{"formula": "tetragonal Hf3Pd4As4", "sg": "I-42m", "xc": "ML-DFT-r2SCAN", "mean electron mass [electron masses]": 0.46}
{"formula": "BaPbBi2O6", "sg": "R3", "xc": "ML-DFT-r2SCAN", "mean electron mass [electron masses]": 1.65}
{"formula": "rhombohedral Cs2SmAu2I5O", "sg": "R-3m", "xc": "ML-r²SCAN+rVV10", "mean electron mass [electron masses]": 0.64}
{"formula": "BaWON2", "sg": "C2221", "xc": "ML-DFT-r2SCAN", "mean electron mass [electron masses]": 0.70}
{"formula": "orthorhombic Sr2CaMgSn2O8", "sg": "Pmc21", "xc": "ML-DFT-r2SCAN", "mean electron mass [electron masses]": 0.39}
{"formula": "orthorhombic Hg2XeF6", "sg": "Cmce", "xc": "ML-DFT-r2SCAN", "mean electron mass [electron masses]": 0.61}
{"formula": "triclinic Cu3Al7O12", "sg": "P1", "xc": "ML-DFT-r2SCAN", "mean electron mass [electron masses]": 0.66}
{"formula": "monoclinic Sr2InO2SBr", "sg": "P21/m", "xc": "ML-r²SCAN+rVV10", "mean electron mass [electron masses]": 0.39}
{"formula": "monoclinic Tl2YPuBr4", "sg": "P2", "xc": "ML-r²SCAN+rVV10", "mean electron mass [electron masses]": 7.5}
{"formula": "CsTl2LaSeS2", "sg": "P21/m", "xc": "ML-r²SCAN+rVV10", "mean electron mass [electron masses]": 0.74}
{"formula": "triclinic ZnInGaO2S2", "sg": "P-1", "xc": "ML-DFT-r2SCAN", "mean electron mass [electron masses]": 0.234}
{"formula": "CuNi4O5", "sg": "I4/m", "xc": "ML-r²SCAN+U", "mean electron mass [electron masses]": 3.4}
{"formula": "orthorhombic Fr2MgGeS4", "sg": "Fddd", "xc": "ML-r²SCAN+rVV10", "mean electron mass [electron masses]": 0.63}
{"formula": "trigonal SrCa2O3", "sg": "P3m1", "xc": "ML-DFT-r2SCAN", "mean electron mass [electron masses]": 0.64}
{"formula": "tetragonal NaYW2O8", "sg": "I-4", "xc": "ML-DFT-r2SCAN", "mean electron mass [electron masses]": 2.54}
{"formula": "monoclinic Sb24BAs7S48", "sg": "C2/m", "xc": "ML-DFT-r2SCAN", "mean electron mass [electron masses]": 0.67}